1. Sr3Bi2S6 (C2/m): ML-r2SCAN+rVV10 mean atomic volume 27.6 Å³/atom
2. La2U4Ga21Co4 (Cmcm): ML-DFT-r2SCAN single-crystal elastic constant C11 186 GPa
3. Sc4AuGa3 intermetallic (P4/mmm): ML-DFT-r2SCAN real dielectric function ε1(633 nm) -2.1
4. Y6Pt2S (P21/c): ML-DFT-r2SCAN reflectance at a wavelength of 550 nm 47.7 %
5. F16H14N4SnO6S4 (P-1): ML-r2SCAN + spin-orbit coupling α (VB spin splitting) 0.0000 eV Å
6. cubic Si (110) on top of cubic ZnS (100), coincidence cell 2: ML-r2SCAN+rVV10 with HSE06 band edges conduction band offset (Si relative to ZnS) -0.77 eV
7. GaMoTe2 (gallium molybdenum telluride) (Cc): ML-r2SCAN+rVV10 ρλ 73 ×10⁻¹⁶ Ω m²
8. CaPd2In3 intermetallic (Pn-3m): ML-DFT-r2SCAN mean atomic volume 22.1 Å³/atom
9. BaPtAl9 (P63/mmc): ML-DFT-r2SCAN cohesive energy with SOC 4.00 eV per atom
10. Rb3Ba2UO6 (rubidium barium uranium oxide) (C2/m): ML-r2SCAN+U shifted to the HSE06 gap Abbe number (νd) 34.9
11. La2AgHf3 intermetallic (Imm2): ML-DFT-r2SCAN interband contribution to ε2 at 3 eV 11.9
12. NaSnI2Br (P4/mmm): ML-r2SCAN+rVV10 shifted to the HSE06 gap birefringence Δn at long wavelengths 0.43
13. Ba6Na4Ti2MoSe12O4 (R-3c): ML-DFT-r2SCAN largest sphere-integrated spin magnetisation 0.95 μ_B
14. SmMoMnGe2 (samarium molybdenum manganese germanide) (P4/nmm): ML-DFT-r2SCAN (remark: 4f moments left out) spin polarization of the density of states at the Fermi level 0 %
15. Ti18Ir3N8O4 (Cmcm): ML-DFT-r2SCAN interband contribution to ε2 at 1 eV 42.8
16. VRuNiIr intermetallic (Pmmm): ML-DFT-r2SCAN interband contribution to ε2 at 0.5 eV 66